Surrogate-model predictions

ML-r2SCAN+rVV10 run on Fm-3m Pd(111) on P21/m MoTe2(001) finished: work of separation = 1.73 J/m²
ML-r2SCAN+rVV10 run on Fd-3m SrPd2(110) on I41/a BaMoO4(001) (remark: this method failed a lab check: work of separation) finished: work of separation = 0.86 J/m²
ML-r2SCAN+rVV10 run on Be(0001) on a N-terminated ε-TaN-type TaN(11−21) substrate (remark: this method has passed no lab check, and failed one on pairs that react) finished: work of separation = 2.71 J/m²
ML-r2SCAN+rVV10 run on Pm-3n Mo3Ga(110) on P-6m2 WC(11-20) finished: work of separation = 5.17 J/m²
ML-r2SCAN+rVV10 run on PdCu3(110) [Pm-3m] on a NiSi(111) [Pnma] substrate finished: work of separation = 3.81 J/m²
ML-r2SCAN+rVV10 run on Sb(0001) on a polar orthorhombic hafnia-type HfO2(110) substrate (remark: this method failed a lab check: a work of adhesion's change between two substrates) finished: work of separation = 0.58 J/m²
ML-r2SCAN+rVV10 run on YB2(10-10) [P6/mmm] on a BaTiO3(210) [P4mm] substrate (remark: this method failed a lab check: work of separation) finished: work of separation = 3.05 J/m²
ML-r2SCAN+rVV10 run on CrB4(101) [Pnnm] on a ZrTe(10-10) [P-6m2] substrate finished: work of separation = 1.29 J/m²
ML-r2SCAN+rVV10 run on CaAg(001) [Cmcm] on a Cd(0001) [P63/mmc] substrate finished: work of separation = 1.45 J/m²
ML-r2SCAN+rVV10 run on ZnRh2O4(111) [Fd-3m] on a RbAlF4(100) [P4/mbm] substrate finished: work of separation = 1.02 J/m²
ML-r2SCAN+rVV10 run on FeRh(110) [Pm-3m] on a ZnIn2Te4(001) [I-4] substrate (remark: this method failed a lab check: work of separation) finished: work of separation = 1.69 J/m²
ML-r2SCAN+rVV10 run on Ba3SnO(110) [Pm-3m] on a Pd16S7(110) [I-43m] substrate finished: work of separation = 1.8 J/m²
ML-r2SCAN+rVV10 run on P4/nmm CuMnAs(100) on Fm-3m BaF2(111) (remark: this method failed a lab check: work of separation) finished: work of separation = 0.77 J/m²
ML-r2SCAN+rVV10 run on Cu2SnTe3(010) [Imm2] on a LaCuO3(10-14) [R-3c] substrate finished: work of separation = 0.77 J/m²
ML-r2SCAN+rVV10 run on PtGe2(110) [Pnnm] on a Ga(111) [Cmce] substrate finished: work of separation = 1.5 J/m²
ML-r2SCAN+rVV10 run on Ni2In3(0001) [P-3m1] on a Pt3Ge2(100) [Pnma] substrate finished: work of separation = 2.84 J/m²
ML-r2SCAN+rVV10 run on Ti3Al(10-10) [P63/mmc] on an IrGe(001) [Pnma] substrate finished: work of separation = 4.03 J/m²
ML-r2SCAN+rVV10 run on Nb3Te(110) [Pm-3n] on a Ca2Ga2O5(010) [Ima2] substrate (remark: this method failed a lab check: work of separation) finished: work of separation = 3.15 J/m²
ML-r2SCAN+rVV10 run on P-3m1 HfSe2(0001) on R-3m B(10-11) finished: work of separation = 1.1 J/m²
ML-r2SCAN+rVV10 run on Sc(0001) on a TiSi(001) substrate (remark: this method has passed no lab check, and failed one on pairs that react) finished: work of separation = 3.04 J/m²
ML-r2SCAN+rVV10 run on MoB(001) [I41/amd] on an InSb(100) [F-43m] substrate (remark: this method failed a lab check: work of separation) finished: work of separation = 1.66 J/m²
ML-r2SCAN+rVV10 run on Ba3As2O8(0001) [R-3m] on a ScAlN2(100) [Pmc21] [wurtzite (11-20)] substrate finished: work of separation = 0.93 J/m²
ML-r2SCAN+rVV10 run on Im-3m V(110) on Pnma Ca2Sn(001) (remark: this method failed a lab check: work of separation) finished: work of separation = 2.05 J/m²
ML-r2SCAN+rVV10 run on MgAl2O4(100) [Fd-3m] on a CsF(100) [Fm-3m] substrate finished: work of separation = 1.3 J/m²
ML-r2SCAN+rVV10 run on Cu(100) [Fm-3m] on a SrNb2O6(011) [P21/c] substrate (remark: this method failed a lab check: work of separation) finished: work of separation = 0.71 J/m²
ML-r2SCAN+rVV10 run on Fd-3m YPt2(111) on P42/mnm TiO2(101) (remark: this method failed a lab check: work of separation) finished: work of separation = 3.29 J/m²
ML-r2SCAN+rVV10 run on HfRu(110) [Pm-3m] on a SrO2(001) [I4/mmm] substrate (remark: this method failed a lab check: work of separation) finished: work of separation = 5.86 J/m²
ML-r2SCAN+rVV10 run on Er(10-10) [P63/mmc] on a MgPd(110) [Pm-3m] substrate finished: work of separation = 2.47 J/m²
ML-r2SCAN+rVV10 run on Cr2O3(01-12) [R-3c] on a Sr3V2O8(0001) [R-3m] substrate finished: work of separation = 1.19 J/m²
ML-r2SCAN+rVV10 run on Fm-3m Al(111) on Pm-3n Cr3Si(111) finished: work of separation = 3.89 J/m²
ML-r2SCAN+rVV10 run on Nb(110) on a ReB2(11−20) substrate (remark: this method has passed no lab check, and failed one on pairs that react) finished: work of separation = 5.31 J/m²
ML-r2SCAN+rVV10 run on HfIr3(100) [Pm-3m] on a BaB2Se6(001) [Cmce] substrate (remark: this method failed a lab check: work of separation) finished: work of separation = 2.44 J/m²